Output of a DFT surrogate for known or invented materials (not calculations).

ML-r²SCAN+rVV10 run on potassium scandium telluride (KScTe₂) (R-3m) finished: vibrational free energy (298 K) = -48 meV/atom
ML-r2SCAN meta-GGA run on cerium palladium arsenide (CePdAs) (R-3) finished: vibrational free energy (298 K) = -49 meV/atom
ML-r2SCAN meta-GGA run on Ca2AlTaN4 (Pmn21) finished: vibrational free energy (298 K) = 49 meV/atom
ML-r2SCAN meta-GGA run on Au₂Zn₂Sn₃ intermetallic (C2/m) finished: vibrational free energy (298 K) = -68 meV/atom